Learned estimates of DFT results for real and hypothetical materials (not calculations):

Calculations on Fe2Cu3PtC6O18 (Pmc21) with ML-r2SCAN+U yield a Young modulus of 91 GPa.
With ML-DFT (r2SCAN), we obtain for orthorhombic Lu2Rh2Al (Pmm2) a Young modulus of 99 GPa.